| Formula | Space group | System | Theory | Result |
|---|---|---|---|---|
| RbKTa2O6 | P21, no. 4 | (001) surface plane | an ML model of the study of adsorption in HSE06 (starting from r2SCAN's structures) | adsorption energy of N by HSE06 3.03 eV |
| CdIn2S4 | P-42m | (110) surface | ML-RPBE | adsorption energy of C by RPBE 4.44 eV |
| BaMgO2 | P3121, no. 152 | (10-11) surface plane | ML-RPBE | adsorption energy of C by RPBE 3.91 eV |
| Al2CTe | I-42d, no. 122 | (110) surface plane | ML-r2SCAN | adsorption energy of S by r2SCAN -1.40 eV |
| Fe4PdPt15 | P4/mmm, no. 123 | (001) surface plane | an ML model of the study of adsorption in HSE06+D4 (starting from r2SCAN's structures) | adsorption energy of N by HSE06+D4 0.57 eV |
| RuMo2Al4 | R-3m | (10-14) surface | an ML model of the study of adsorption in HSE06 (starting from r2SCAN's structures) | adsorption energy of F by HSE06 -1.42 eV |
| Ni8Al | I4/mmm, no. 139 | (301) surface plane | ML-BEEF-vdW, on RPBE's structures | adsorption energy of S by BEEF-vdW -1.84 eV |
| La2CaCrO6 | P21/c | (11-3) surface | ML-r2SCAN | adsorption energy of S by r2SCAN -0.46 eV |
| Cu3NiB3 | Cmcm | (130) surface | ML-RPBE | adsorption energy of S by RPBE -1.37 eV |
| Hf2VN4 | P-1, no. 2 | (001) surface plane | ML-r2SCAN | adsorption energy of H by r2SCAN -0.74 eV |
| CaHfZr4N6 | Cmmm, no. 65 | (100) surface plane | an ML model of the study of adsorption in HSE06 (starting from r2SCAN+rVV10's structures) | adsorption energy of CO by HSE06 -0.95 eV |
| TiNi14Si | C2/m | (001) surface | an ML model of the study of adsorption in HSE06 (starting from r2SCAN's structures) | adsorption energy of S by HSE06 -2.20 eV |
| SrMg6Ga2 | P4/mmm, no. 123 | (111) surface plane | ML-BEEF-vdW, on RPBE's structures | adsorption energy of H by BEEF-vdW -0.18 eV |
| Ni2B | I4/mcm, no. 140 | (211) surface plane | an ML model of the study of adsorption in HSE06+D4 (starting from r2SCAN's structures) | adsorption energy of H by HSE06+D4 -0.76 eV |
| FeSi3 | Imma, no. 74 | (101) surface plane | an ML model of the study of adsorption in HSE06+D4 (starting from r2SCAN's structures) | adsorption energy of HCOO by HSE06+D4 -2.01 eV |
| Cs5BiNbO3 | Cmc21, no. 36 | (010) surface plane | ML-RPBE | adsorption energy of OH by RPBE -1.08 eV |